ML-r2SCAN gives the largely disordered Sc₃Ni/a-ZrO₂ interface (remark: a learned potential made the glass; this method failed a lab check) an effective work function of 3.53 eV.

ML-r2SCAN predicts that Al₃₁BeP₃₂ [P-43m, #215] has a bulk modulus B0 of 91 GPa.

ML-r2SCAN+D3 predicts that a-Te-As-Sb-Se-Si (31 at.% As, 14 at.% Sb, 8 at.% Se and 5 at.% Si, balance Te) (remark: a learned potential made the glass) has a predicted E_gap (excl. tail states) of 1.13 eV.

ML-r2SCAN+rVV10 gives IrRhYS₅ [P6₃mc, #186] a ΔHf of -0.98 eV atom⁻¹.

ML-HSE06 + SOC gives the ZnSe/In₀.₅Al₀.₂₅Ga₀.₂₅P heterojunction on a (001) GaAs substrate (remark: this method failed a lab check) a conduction band step from the first layer to the second layer of 0.21 eV.

ML-r2SCAN gives WThC₂ [Pnma, #62] a ΔHf of -0.38 eV atom⁻¹.

ML-r2SCAN+rVV10 gives amorphous Mo89La11 oxynitride with 20% N (remark: a learned potential made the glass) a density (d) of 5.40 g/cm³.

ML-r2SCAN gives V₃B₄(114) [Immm, #71] an E_vac − EF of 4.52 eV.

ML-r2SCAN gives the Ag₃Pd/a-ZrO₂ interface, interfacial oxygen 4.5 nm⁻² (remark: a learned potential made the glass) a work of separation W_sep without relaxation of 2.75 J/m^2.

ML-r2SCAN predicts that CdGeBr₄ [I4₁cd, #110] (temperature: 300) has a κL (avg., isotopically pure, 300 K, r2SCAN-BTE) of 0.43 W/m·K.

ML-r2SCAN predicts that NbTiCa₂N₄ [P2/m, #10] has a ΔHf of -1.53 eV atom⁻¹.

ML-r2SCAN gives GaLiSi [F-43m, #216] an electron effective mass of 0.30 mₑ.